# Machine-learning estimates for known or invented materials

We ran ML-r²SCAN+U on Fe4LiBrO3F6 (space group #38) (remark: without LO-TO splitting) and found that its ω_max(Γ) is 767 cm-1.

We ran ML-DFT (r2SCAN) on tarapacaite (CrK2O4) (remark: without LO-TO splitting) and found that its ω_max(Γ) is 965 cm-1.

When Tl6OBr4 (space group P4/mnc) is calculated with ML-r²SCAN+rVV10 (remark: without LO-TO splitting), the ω_max(Γ) is 316 cm-1.

We ran ML-r²SCAN+rVV10 on PaTlS3 (space group #148) (remark: without LO-TO splitting) and found that its ω_max(Γ) is 339 cm-1.

We ran ML-r²SCAN+rVV10 on Sn3Ag4Te8 (space group #166) (remark: without LO-TO splitting) and found that its ω_max(Γ) is 167 cm-1.

We ran ML-r²SCAN+rVV10 on Co(NH3)3(CN)3 (space group #148) (remark: without LO-TO splitting) and found that its ω_max(Γ) is 3588 cm-1.

When IrSbSe (space group #29) is calculated with ML-DFT (r2SCAN) (remark: without LO-TO splitting), the ω_max(Γ) is 245 cm-1.

When Na2Ra2UO2S4 (space group P-1) is calculated with ML-DFT (r2SCAN) (remark: without LO-TO splitting), the ω_max(Γ) is 677 cm-1.

When SnCd2S4 (space group #121) is calculated with ML-r²SCANh (remark: without LO-TO splitting), the ω_max(Γ) is 347 cm-1.

We ran ML-DFT (r2SCAN) on LaAsO4 (space group #141) (remark: without LO-TO splitting) and found that its ω_max(Γ) is 863 cm-1.

We ran ML-r²SCAN+U on Zr3TiO9 (space group #9) (remark: without LO-TO splitting) and found that its ω_max(Γ) is 924 cm-1.

When C13H17NO3 (space group #2) is calculated with ML-DFT (r2SCAN) (remark: without LO-TO splitting), the ω_max(Γ) is 3191 cm-1.

We ran ML-DFT (r2SCAN) on monoclinic VAg3O4 (remark: without LO-TO splitting) and found that its ω_max(Γ) is 822 cm-1.

When SnIrMn (space group #63) is calculated with ML-DFT (r2SCAN) (remark: without LO-TO splitting), the ω_max(Γ) is 232 cm-1.

When Ta2NbB2 (space group Cmmm) is calculated with ML-DFT (r2SCAN) (remark: without LO-TO splitting), the ω_max(Γ) is 651 cm-1.

We ran ML-r²SCAN+rVV10 on TiBaAs4 (space group #6) (remark: without LO-TO splitting) and found that its ω_max(Γ) is 312 cm-1.

When RhLa6Ge2 (space group #217) is calculated with ML-DFT (r2SCAN) (remark: without LO-TO splitting), the ω_max(Γ) is 142 cm-1.

When Ni4GeB (space group #15) is calculated with ML-DFT (r2SCAN) (remark: without LO-TO splitting), the ω_max(Γ) is 561 cm-1.

We ran ML-r²SCAN+rVV10 on Ti2TbKO6 (space group #31) (remark: without LO-TO splitting) and found that its ω_max(Γ) is 819 cm-1.

We ran ML-DFT (r2SCAN) on InCu3 (space group #139) (remark: without LO-TO splitting) and found that its ω_max(Γ) is 204 cm-1.

We ran ML-r²SCAN+U on SrMg3C4O12 (space group #155) (remark: without LO-TO splitting) and found that its ω_max(Γ) is 1514 cm-1.

We ran ML-r²SCAN+U on BiNiBaF7 (space group #9) (remark: without LO-TO splitting) and found that its ω_max(Γ) is 497 cm-1.

We ran ML-r²SCAN+U+rVV10 on PuNpLi2F8 (space group #82) (remark: without LO-TO splitting) and found that its ω_max(Γ) is 496 cm-1.

When FeMnSr2GeO7 (space group #113) is calculated with ML-r²SCAN+U (remark: without LO-TO splitting), the ω_max(Γ) is 806 cm-1.